A fitted model's guesses:

Crystal & Space group & Case & Theory & Remark & Result \\
\hline
a-La$_2$O$_3$–ZrO$_2$ (44.9 mol% La$_2$O$_3$, 55.1 mol% ZrO$_2$) & - & - & ML-r2SCAN with HSE06's shift & a learned potential made the glass; this method failed a lab check & estimated Tauc gap 5.17 eV \\
CdCs$_2$S$_4$Ti & Fddd & Cd vacancy & ML-HSE06 hybrid DFT & further charges may be stable & transition level above valence band (0/-1) 1.37 eV \\
VW3Y4 & Pmmm & - & ML-r2SCAN meta-GGA & - & shear modulus 40.8 GPa \\
MgMo$_5$O$_8$ & I4/m & H interstitial & ML-r2SCAN with HSE06 band edges & further charges may be stable & transition level above valence band (+1/0) 1.35 eV \\